Surrogate-model predictions for possibly hypothetical materials (not simulated directly).

With ML-HSE06 + SOC, we obtain for the InP–Ga$_{0.4375}$Al$_{0.5625}$As heterointerface, strained to InP (001) (remark: this method failed a lab check) a hole barrier from the first layer into the second of -0.31 eV. Calculations on the (10-10) surface of Ni2Sn3 (P63/mmc) with ML-DFT-r2SCAN yield an adsorption energy of CO by r2SCAN of -1.34 eV. Calculations on copper at an interstitial site (Cu$_{i}$) in SnZnNaAs (P2$_1$2$_1$2$_1$, no. 19) (in the growth that favours it most) with ML-r2SCAN with HSE06 band edges (remark: further charges may be stable) yield a formation energy with Fermi level in mid gap of 1.21 eV. With ML-HSE06 + SOC, we obtain for the Sn$_{0.0625}$Ge$_{0.9375}$–Ga$_{0.875}$Al$_{0.125}$As heterointerface, strained to In$_{0.25}$Al$_{0.75}$P (110) (remark: this method failed a lab check) a hole barrier from the first layer into the second of 0.86 eV. With ML-r2SCAN+rVV10, we obtain for a-Si$_{0.62}$Nb$_{0.25}$Zr$_{0.13}$O$_{2.125}$ (remark: a learned potential made the glass) a Young's modulus of 63 GPa. With ML-r2SCAN+rVV10, we obtain for the (100) surface of Ni2Sn5Ge15Pt6 (P4/mmm) a surface energy of 1.02 J/m². Calculations on Y$_3$C$_2$(4 0 $\bar{1}$) surface (C2/m, no. 12) with ML-DFT-r2SCAN yield a surface energy of 1.01 J/m². With ML-DFT-r2SCAN, we obtain for La8RhIn2 (C2/m) a plasma frequency of 2.16 eV. Calculations on SrSi$_7$P$_{10}$(0 1 0) surface (P1, no. 1) with an ML model of the study of adsorption in HSE06+D4 (starting from r2SCAN's structures) yield an adsorption energy of CO by HSE06+D4 of -0.75 eV. With ML-r2SCAN+rVV10, we obtain for Nb(110) deposited on Nb$_3$Sn(100) (remark: this method failed a lab check) a work of separation of 4.09 J/m². Calculations on GaAu$_2$Sr$_5$ (I4/mcm, no. 140) with ML-DFT-r2SCAN yield a shear modulus of 13.0 GPa. With ML-DFT-r2SCAN, we obtain for PbK$_{16}$Si$_7$Se$_8$S$_{16}$ (Cm, no. 8) (remark: without LO-TO splitting) a highest zone-center phonon of 578 cm⁻¹. With ML-r2SCAN+rVV10 with HSE06 band edges, we obtain for Tl(0001) on NaCl(001) (rock salt structure) an electron barrier of 2.48 eV. With ML-r2SCAN+rVV10 with HSE06 band edges, we obtain for an arsenic atom occupying a tellurium lattice site (As$_{Te}$) in BaTe$_3$ (P$\bar{4}$2$_1$m, no. 113) (in the growth that favours it most) (remark: further charges may be stable) a formation energy with Fermi level in mid gap of 0.61 eV. Calculations on InSnTe3 (R3m) with ML-DFT-r2SCAN yield a phonon-limited resistivity at 300 K of 82 μΩ cm. Calculations on the gold–nitrogen anti-site defect pair in Sr2AuN (R3m) (charge: 0) with ML-DFT-r2SCAN yield an energy to exchange two nearby atoms of 1.88 eV. With ML-r2SCAN+rVV10 with HSE06 band edges, we obtain for the La(111)–corundum-type Al$_2$O$_3$(01$\bar{1}$2) interface an electron barrier of 3.12 eV. With ML-DD-RSH-CAM, we obtain for a tellurium vacancy defect (Vac$_{Te}$) in Ca$_2$Sr$_2$GeTe$_2$ (Fdd2, no. 43) (remark: further charges may be stable) a transition level above valence band (0/-1) of 1.69 eV. With ML-r2SCAN+rVV10, we obtain for SnO (Pnma, no. 62) a mean linear thermal expansion at 300 K of 15.2 ppm/K. With ML-r2SCAN and r2SCAN+rVV10, we obtain for Ag4HgP12 (P21/c) a static dielectric constant of 14.4. Calculations on ZnSc2F8 (C2/m) with ML-DFT-r2SCAN yield a bulk modulus of 110 GPa. Calculations on Ba(110) on MgF2(100) (rutile structure) with ML-r2SCAN+rVV10 (remark: this method failed a lab check) yield a work of separation of 0.50 J/m². Calculations on SnCa$_3$C (Imma, no. 74) with ML-PBEsol + SOC yield a phonon-limited resistivity at 300 K of 57 μΩ cm. Calculations on Sr$_3$N$_2$(02$\bar{2}$1) surface (R$\bar{3}$c, no. 167) (from the bulk band edges) with ML-DFT-HSE06 yield an ionization energy of 2.69 eV.